Estimated by a model fitted to DFT

{"compound": "SiC", "space_group": "P63mc", "system": "N migration by the interstitial mechanism, 4H, charge +1", "method": "ML-DFT (r2SCAN)", "migration barrier [eV]": 2.56}